crystal  space group  theory  bandgap pressure coefficient αP [meV/GPa]
Ba2SeO5  Fmm2  ML-DFT-r2SCAN  21
InFeMoO6  Pcca  ML-DFT-r2SCAN  0
Ni2Fe3V(TaO4)6  R3  ML-r²SCAN+U  5
SnCd2Se3  Pm  ML-r²SCAN+rVV10  -39
NaMgGaF6  C2/c  ML-DFT-r2SCAN  70
RaSc2O4  Cmcm  ML-DFT-r2SCAN  -6
Mn4Al6O13  I-43m  ML-DFT-r2SCAN  9
Na3BN2  P21/c  ML-DFT-r2SCAN  87
V3Ni2Ag4F20  P2/m  ML-r²SCAN+U  -24
KAs  P2_1/c  ML-DFT-r2SCAN  82
CaAgOF  P4/nmm  ML-DFT-r2SCAN  15
K3IrO2(CN)4  P-1  ML-DFT-r2SCAN  -60
Bi2CuTiO6  C2/c  ML-r²SCAN+U  -15
P2S3O12  P1  ML-r²SCAN+rVV10  46
Ca3BeCr2Cd2N8  Cm  ML-DFT-r2SCAN  6
Ba2HOBr  I4mm  ML-r²SCAN+U  -40
BaLa2NiO5  P2_1  ML-DFT-r2SCAN  -41
LuTe2  C2/m  ML-DFT-r2SCAN  -80
CuCdScTe3  C222  ML-DFT-r2SCAN  -33
Ni2N2O7  I41/amd  ML-r²SCAN+U  -17
SrGa2SiO6  C2/c  ML-DFT-r2SCAN  24
GeOs2SiS4  P1  ML-DFT-r2SCAN  3
Ca12Be17O29  F-43m  ML-DFT-r2SCAN  8
Na9V4O13  Cmc2_1  ML-r²SCAN+U  -8
Sr2NiF6  P4_2/mnm  ML-r²SCAN+U  14
BiSbSe3  P2/m  ML-r²SCAN+rVV10  -129
Sr2YGaO5  Cmc2_1  ML-DFT-r2SCAN  30
Sr2Mn6Cu4PdSe9  P2/c  ML-DFT-r2SCAN  -36
K7CaAl2Ga15O30  P1  ML-DFT-r2SCAN  38
Na2BaB6S11  C2/c  ML-DFT-r2SCAN  -41
LaBa2Ag3S5  C2/m  ML-DFT-r2SCAN  -20